These calculated values have been blurred a little, so none is exact.

Approximate HSE06 predicts the bulk-to-interface segregation energy ΔE_seg (Si0.5Ge0.5 bulk reference) for Zn in place of Ge or Si at the interface of Si0.5Ge0.5 on Si(001) (1.69×10¹⁴ per cm²) (remark: the alloy is an ordered stand-in) to be about 0.1 eV.
The approximate HSE06 (0/1−) level relative to the valence band maximum for Ta on Hf's site next to interstitial H in HfZrO4 (Pc, an ordered alloy) is about 4.63 eV.
We consider Ga substituting for Ge in plane 3 (site 5, 2 Ge and 2 Si neighbors) at the a-Ti0.50(Si,Ge)0.50/Si0.5Ge0.5 interface, wide sample 7, for which the approximate r2SCAN (VASP, relaxed, k points: 3) electron SBH shift is about 0.38 eV.
The conduction band discontinuity ΔE_c (positive if higher in Al0.0625Ga0.9375Sb) that approximate HSE06 + spin-orbit coupling assigns to the InAlAs (In fraction 0.875)/AlGaSb (Al fraction 0.0625) interface, pseudomorphic on In0.125Ga0.875Sb(001) is 0.6 eV.
Approximate HSE06 + spin-orbit coupling predicts the valence band discontinuity ΔE_v (positive if higher in In0.6875Al0.3125Sb) for In0.6875Al0.3125Sb/In0.5Al0.5Sb on In0.5Al0.5Sb(110) to be -0.06 eV.
